BaCa2Pt (space group Pmma)
functional: ML-r2SCAN+rVV10, from the Fermi surface
average unscreened plasma frequency: 2.13 eV

Lu₄Si₅Ag₄O₁₇ (space group I4̄, No. 82)
functional: ML-r²SCAN
high-frequency relative permittivity: 3.77

amorphous Sr–As–Sb–Te (16 at.% Sr, 25 at.% As, 29 at.% Sb and 30 at.% Te)
functional: ML-r2SCAN with HSE06's shift
remark: a learned potential made the glass; this method failed a lab check
estimated optical band gap E_g from the Tauc plot: 0.80 eV

amorphous Al₀.₄₃Ti₀.₂₄Sr₀.₂₂Si₀.₁₁Ox
functional: ML-r²SCAN
remark: a learned potential made the glass
formation energy E_f: -3.19 eV per atom